hexagonal aluminum nitride (10-10) on top of trigonal tin diselenide (0001)
functional: ML-r²SCAN+rVV10
remark: this method failed a lab check
work of separation: 0.62 J/m²

Fm-3m MgO(100) on P-421m BaS3(100), fit 2
functional: ML-r²SCAN+rVV10
remark: this method failed a lab check
work of separation: 0.34 J/m²

Fd-3m LaMg2(111) on F-43m GaP(111)B
functional: ML-r²SCAN+rVV10
remark: this method failed a lab check
work of separation: 2.54 J/m²

orthorhombic zirconium monosilicide (001) on top of 1T-PtTe2(0001)
functional: ML-r²SCAN+rVV10
remark: this method failed a lab check
work of separation: 1.15 J/m²

cubic ScPd3(100) on top of tetragonal BaNb4O6(001)
functional: ML-r²SCAN+rVV10
remark: this method failed a lab check
work of separation: 2.01 J/m²

P63/mmc Hf(0001) on Ama2 Sr2SnS4(010)
functional: ML-r²SCAN+rVV10
remark: this method failed a lab check
work of separation: 2.46 J/m²

Fd-3m PrPt2(111) on Pm-3m LaB6(111)
functional: ML-r²SCAN+rVV10
remark: this method failed a lab check
work of separation: 2.41 J/m²

Cmcm ZrSi(111) on Pm-3m SrZrO3(100)
functional: ML-r²SCAN+rVV10
remark: this method failed a lab check
work of separation: 1.45 J/m²

hexagonal silicon nitride (0001) on top of cubic barium selenide (100)
functional: ML-r²SCAN+rVV10
remark: this method failed a lab check
work of separation: 1.42 J/m²

orthorhombic CaAg(010) on top of orthorhombic Sr2Sn(101)
functional: ML-r²SCAN+rVV10
remark: this method failed a lab check
work of separation: 0.99 J/m²

hexagonal thulium(10-10) on top of C15 MgCu2(111)
functional: ML-r²SCAN+rVV10
remark: this method failed a lab check
work of separation: 3.13 J/m²

tetragonal Ca4As2O(101) on top of orthorhombic strontium hydride (011)
functional: ML-r²SCAN+rVV10
remark: this method failed a lab check
work of separation: 0.93 J/m²

cubic LaPt2(110) on top of D03 triiron silicide (110)
functional: ML-r²SCAN+rVV10
remark: this method failed a lab check
work of separation: 3.17 J/m²

orthorhombic SrCaSn(100) on top of pyrochlore gadolinium stannate (110)
functional: ML-r²SCAN+rVV10
remark: this method failed a lab check
work of separation: 1.69 J/m²

kesterite Cu2ZnGeTe4(001) on top of tetragonal KGa3(112)
functional: ML-r²SCAN+rVV10
remark: this method failed a lab check
work of separation: 1.24 J/m²

Im-3m V(110) on C2/c LaTaO4(010)
functional: ML-r²SCAN+rVV10
remark: this method failed a lab check
work of separation: 1.94 J/m²

cubic tantalum carbide (100) on top of orthorhombic K2PtS2(011)
functional: ML-r²SCAN+rVV10
remark: this method failed a lab check
work of separation: 0.54 J/m²

rhombohedral PtTe(0001) on top of tetragonal silver aluminum selenide (101)
functional: ML-r²SCAN+rVV10
remark: this method failed a lab check
work of separation: 0.34 J/m²

Fm-3m CaS(100) on Fm-3m ZrO2(111)
functional: ML-r²SCAN+rVV10
remark: this method failed a lab check
work of separation: 0.63 J/m²

β-Zr2N2S(0001) on top of rhombohedral gallium oxide (01-12)
functional: ML-r²SCAN+rVV10
remark: this method failed a lab check
work of separation: 1.88 J/m²

rhombohedral Bi3Se4(0001) on top of wolframite indium niobate (010)
functional: ML-r²SCAN+rVV10
remark: this method failed a lab check
work of separation: 0.40 J/m²

P21/m TaSe3(10-2) on P63mc InN(0001)A
functional: ML-r²SCAN+rVV10
remark: this method failed a lab check
work of separation: 1.30 J/m²

Fm-3m Al(100) on Pm-3n W(110)
functional: ML-r²SCAN+rVV10
remark: this method failed a lab check
work of separation: 4.55 J/m²

monoclinic titanium monoxide (20-1) on top of zinc-blende zinc telluride (100)
functional: ML-r²SCAN+rVV10
remark: this method failed a lab check
work of separation: 1.19 J/m²